Output of a DFT surrogate for known or invented materials

ML-r2SCAN run on trigonal BaHfN₂O₈ (P3̄) finished: K/μ = 1.253
ML-r2SCAN run on tetragonal Ga₃RhSc₄ (P4/mmm) finished: K/μ = 2.45
ML-r2SCAN run on monoclinic Ga₃RuSr (C2/m) finished: K/μ = 1.85
ML-r2SCAN+rVV10 run on CaCuZnTe3 (P21) finished: K/μ = 3.35
ML-r2SCAN+U run on triclinic CoCr₂O₁₄Se₂Tb₂ (P1̄) finished: K/μ = 2.06
ML-r2SCAN+rVV10 run on monoclinic AuLaNiTe₃ (P2₁/m) finished: K/μ = 2.31
ML-r2SCAN run on orthorhombic Ag₆BiCa₈Cu (Pmm2) finished: K/μ = 2.27
ML-r2SCAN run on tetragonal Ge₂IrLa₂ (I4₁/amd) finished: K/μ = 2.49
ML-r2SCAN run on orthorhombic Li₄PtSn (Cmmm) finished: K/μ = 1.94
ML-r2SCAN run on cubic As₈Ni₅Rh (F4̄3m) finished: K/μ = 2.80
ML-r2SCAN run on HfIrSi (Pnma) finished: K/μ = 1.88
ML-r2SCAN run on monoclinic Au₈CaEu₇Ge₃Si₂₁ (P2₁) finished: K/μ = 1.77
ML-r2SCAN+U run on triclinic Ni₃O₆SbVZn (P1̄) finished: K/μ = 2.41
ML-r2SCAN run on tetragonal Al₄La₅P₃Pd₇Pt₆ (P4̄m2) finished: K/μ = 3.45
ML-r2SCAN run on tetragonal ordered Nb₀.₂Ta₀.₈Se (P4/mmm) finished: K/μ = 1.49
ML-r2SCAN run on Mg4ZnIn3 (P4/mmm) finished: K/μ = 2.89